At the ML-r2SCAN+rVV10 level, CaTmO2I in P21/m, monoclinic shows an average electron effective mass of 0.78 m_e.
At the ML-r2SCAN+U level, Zn3NiRh4O10 in Pnma, orthorhombic shows an average electron effective mass of 0.92 m_e.
According to ML-r2SCAN+rVV10, Rb2OsOCl5 in R-3m, rhombohedral has an average electron effective mass of 10.5 m_e.
At the ML-DFT-r2SCAN level, K3Na3B6H8O16 in P21 shows an average electron effective mass of 0.58 m_e.
At the ML-r2SCAN+rVV10 level, Ca2Se3SF20 in P1, triclinic shows an average electron effective mass of 5.7 m_e.
At the ML-r2SCAN+rVV10 level, C5H12RaF2O11P2 in C2/m, monoclinic shows an average electron effective mass of 4.6 m_e.
At the ML-DFT-r2SCAN level, NaAsTeS6 in P2/m shows an average electron effective mass of 0.65 m_e.
At the ML-r2SCAN+rVV10 level, TlAsP2O7 in Cmcm, orthorhombic shows an average electron effective mass of 1.03 m_e.
At the ML-r2SCAN+U+rVV10 level, TcKAsO4·K2O in P21, monoclinic shows an average electron effective mass of 19.7 m_e.
According to ML-DFT-r2SCAN, Cs2AuF5 in P4/mmm has an average electron effective mass of 2.00 m_e.
At the ML-DFT-r2SCAN level, In2Ag6Ge3B4O18 in P-42m, tetragonal shows an average electron effective mass of 0.40 m_e.
According to ML-DFT-r2SCAN, Ca3In2As4 in C2/c, monoclinic has an average electron effective mass of 0.36 m_e.
At the ML-r2SCAN+rVV10 level, Li2Ca4SbAsO2 in Pm, monoclinic shows an average electron effective mass of 0.41 m_e.
At the ML-r2SCAN+rVV10 level, CuAlBrCl3 in P1 shows an average electron effective mass of 0.42 m_e.
According to ML-r2SCAN+U, K10Na5Tl9O3 in P222, orthorhombic has an average electron effective mass of 0.52 m_e.
According to ML-r2SCAN+U, Ge2MoO6 in P42/mnm, tetragonal has an average electron effective mass of 6.8 m_e.